Estimates, from a fitted model

For each compound: ML-estimated Debye temperature Θ_D [K]; ML-estimated room-temperature thermal conductivity [W/mK]; ML-estimated bulk modulus [GPa]; ML-estimated fusion temperature [K]; ML-estimated formation enthalpy [eV/atom]
Fe₀.₄₉₅Cu₀.₄₃₅₆Si₁.₀₁Pt₀.₀₅₉₄ = 525 5.4 170 1270 -0.27
Ba₅P₃O₁₂F = 361 1.7 74 1941 -3.3
Ti₆Mo₉Pt intermetallic = 389 28 210 2040 -0.25
Pd0.1Rh0.9 (space group Fm-3m) = 443 110 251 2019 0.00
Al0.85Ga0.15 = 390 150 76 758 -0.03
NdRh₂Sn₂ intermetallic = 250 17 111 1776 -0.8
Fe₀.₈Ir₀.₂Si₂ (iron iridium silicide) = 630 11 180 1547 -0.35
Ru₃Ge₇ (ruthenium germanide) (space group No. 63) = 402 4.1 158 1465 -0.25
CePd10Cd4 = 243 31 135 1480 -0.47
HfRu₂ intermetallic = 311 11 243 2343 -0.40
MnCe4 = 158 3.2 31.0 794 -0.06
Cs₂Hf₄O (cesium hafnium oxide) = 152 1.5 39.5 1398 -0.76
Zr₆Pt₂₀P₁₃ (zirconium platinum phosphide) = 230 6.3 194 1511 -0.8
Sn₃Si₂Se₆ = 181 0.76 26.7 851 -0.45
La4TaC5 = 337 5.4 107 2291 -0.50
BaSi5 = 404 7.8 75 1273 -0.23